Machine-learning estimates, not calculations

- film of Au(111) on TiB(101) (FeB type): estimated r2SCAN+rVV10 (remark: this method has passed no lab check, and failed one on pairs that react) work of interfacial separation per unit area 2.88 J m-2
- Pd3Sn(110) on top of RuO2(100): estimated r2SCAN+rVV10 interface separation energy 1.82 J m-2
- NbB2(0001) on top of Y5Si3(0001): estimated r2SCAN+rVV10 interface separation energy 3.47 J m-2
- Al(001) on Ta2B(101) (CuAl2 structure): estimated r2SCAN+rVV10 (remark: this method has passed no lab check, and failed one on pairs that react) work of interfacial separation per unit area 4.05 J m-2
- Os(0001) on top of Ti2GaC(10-10): estimated r2SCAN+rVV10 interface separation energy 2.71 J m-2
- CuAu(101) on top of NaBr(100): estimated r2SCAN+rVV10 (remark: this method failed a lab check: work of separation) interface separation energy 0.47 J m-2
- SrMg2Bi2(10-11) on top of MgSb2O6(100): estimated r2SCAN+rVV10 interface separation energy 1.13 J m-2
- Ta3B2(100) on top of Ta2C(10-10): estimated r2SCAN+rVV10 interface separation energy 5.72 J m-2
- F-43m NbFeSb(110) on F-43m GaSb(100): estimated r2SCAN+rVV10 interface separation energy 1.83 J m-2
- YIr2(111) on top of W2C(010): estimated r2SCAN+rVV10 interface separation energy 4.42 J m-2
- Cmce Ga(001) on R-3c Zr3O(0001): estimated r2SCAN+rVV10 interface separation energy 3.23 J m-2
- PrPt2(110) on top of Pd4S(100): estimated r2SCAN+rVV10 interface separation energy 3.27 J m-2
- ScBO3(10-14) on top of MgWO4(110): estimated r2SCAN+rVV10 interface separation energy 1.68 J m-2
- Ru2Si(010) on top of Ti9Se2(010): estimated r2SCAN+rVV10 interface separation energy 3.3 J m-2
- CaGa4O7(100) on top of monoclinic Ga2O3(100): estimated r2SCAN+rVV10 interface separation energy 1.41 J m-2
- film of RuAl(110) on MoN(10−10) (δ-MoN type): estimated r2SCAN+rVV10 (remark: this method has passed no lab check, and failed one on pairs that react) work of interfacial separation per unit area 3.26 J m-2